Estimates from a network trained on simulations for materials that may not exist (not first-principles results).

Calculations on trigonal GaZnOP [P3m1, trigonal] with ML-HSEsol yield a predicted electronic band gap of 1.5 eV.